Estimated by a model fitted to DFT

Calculations on Cr_int [0] in SiC (F-43m) (3C) with estimated HSE06 yield a migration barrier of 3.35 eV.
With surrogate HSE06, we obtain for interstitial F paired with interstitial vanadium in HfO$_{2}$ (Pca2$_{1}$) a binding energy (positive if they attract) (F_i(-1) + vanadium_i(-1) → F_i–vanadium_i(-2)) of 0.21 eV.